Within ML-r²SCAN, ZnCaS2 (space group Pmc2_1) (remark: without LO-TO splitting) is found to have a top optical phonon of 350 cm-1.

Ag5Ga2GdRa2S8 (space group P-1) was studied in ML-HSE06 with spin-orbit coupling, where its estimated band gap equals 2.06 eV.

Within ML-r²SCAN, Pd5B4Ga (space group P4/mmm) is found to have a bulk modulus of 196 GPa.

La2GaN3 (space group C2/c) was studied in ML-r²SCAN, without spin-orbit coupling, over all directions, where its mean electron mass equals 1.08 m_e.

Sn2Nb4Hf5 (space group P-1) was studied in ML-r²SCAN, where its plasma frequency equals 2.50 eV.

Within ML-r²SCAN+U, a neutral missing O atom in RuAgSiO4 (space group Pnma) (O-rich) is found to have a defect formation energy of 4.00 eV.

Within ML-HSE06, on the structure from r²SCAN, PaNi3O6 (space group P1) is found to have an electronic permittivity of 5.91.

An isolated As impurity in palladium (space group P6_3/mmc) was studied in ML-r²SCAN, where its heat of solution from its element equals -1.04 eV.

Within ML-r²SCAN+U, BiInO5Si (space group Pnma) is found to have a hole mass of 2.90 m_e.

La17Ga3SiIr6Pd3 (space group R-3m) was studied in ML-r²SCAN, where its energy of formation equals -0.71 eV/atom.

Within ML-r²SCAN with HSE06 band edges, the interface between LaCu2 and α-Ga2O3(0001) (remark: this method failed a lab check) is found to have an electron barrier of 0.09 eV.

platinum silicide (011) [Pnma] on a magnesium oxide (100) [Fm-3m] substrate was studied in ML-r²SCAN+rVV10 with HSE06 band edges (remark: this method failed a lab check), where its electron barrier equals 2.94 eV.

the interface of calcium zirconate with potassium tantalate, strained to LaInO3 (001) was studied in an ML model of a dielectric-dependent hybrid + spin-orbit coupling (remark: this method failed a lab check), where its electron barrier from the first layer into the second equals -2.02 eV.

Within ML-r²SCAN, the (10-12) face of calcium dicarbide (space group P-3m1) is found to have an adsorption energy of F by r2SCAN of -1.42 eV.

Lu2CaO4 (space group P1) was studied in ML-r²SCAN (remark: without LO-TO splitting), where its top optical phonon equals 617 cm-1.

Ge0.53Te0.13Se0.34 glass was studied in an ML model of a learned potential, where its density equals 4.86 g/cm³.

a ZrMg/a-Al2O3 gate stack was studied in ML-r²SCAN (remark: a learned potential made the glass), where its unrelaxed work of separation equals 1.89 J/m².

C in the Mo matrix (T = 650 K) was studied in ML-r²SCAN, where its free energy of segregation to grain boundaries equals -2.25 eV.

Within ML-r²SCAN, the (100) face of TiAlSrNaO5 (space group C2) is found to have an ionization energy of 5.53 eV.

ZrSc2PtO6 (space group Cm) was studied in ML-r²SCAN, where its bulk modulus equals 180 GPa.

A Li atom occupying a Hg lattice site in Hg2P2O7·2H2O (space group P-1) was studied in ML-r²SCAN with HSE06 band edges (remark: further charges may be stable), where its transition level above valence band (0/-1) equals 1.41 eV.

AlGaSiGeTe5 (space group Cc) was studied in ML-r²SCAN, where its estimated band gap equals 0.95 eV.

Within ML-r²SCAN+rVV10, W(110) on GeO2(110) (rutile structure) (remark: this method failed a lab check) is found to have a work of separation of 2.04 J/m².

the Sr-terminated strontium stannate (010)–osmium(0001) interface was studied in ML-r²SCAN+rVV10 with HSE06 band edges, where its electron barrier equals 0.52 eV.

AuZn3Ag4Sr2 (space group P-4m2) was studied in ML-r²SCAN, where its estimated band gap equals 0.00 eV.

Be(0001) on ZrO2-ended BaZrO3(001) (cubic perovskite structure) was studied in ML-r²SCAN+rVV10 with HSE06 band edges, where its electron barrier equals 1.88 eV.

magnesium silicon arsenide (100) [I-42d] with a germanium selenide (100) [Pnma] overlayer, lattice match 2 was studied in ML-r²SCAN+rVV10 with HSE06 band edges, where its valence offset (film less substrate) equals 0.10 eV.

Within ML-r²SCAN, a crystalline W3Ru/a-ZrO2 gate stack (remark: a learned potential made the glass) is found to have a unrelaxed work of separation of 3.07 J/m².

Within ML-r²SCAN+rVV10 with HSE06 band edges, barium thorate (100) [Pnma] with a calcium zirconate (001) [Pnma] overlayer is found to have a valence offset (film less substrate) of -0.41 eV.

Li7BiSe2 (space group Immm) was studied in ML-r²SCAN+D4, where its estimated band gap equals 1.43 eV.

a-SiO2/a-HfO2 (oxide layer: 75% Zr + 25% Ba) was studied in ML-r²SCAN (remark: a learned potential made the glass; this method failed a lab check; the HfO2 is largely crystalline), where its threshold shift equals -0.530 V.

LaVO4 (space group P21/c) was studied in ML-r²SCAN, where its hole mass equals 4.5 m_e.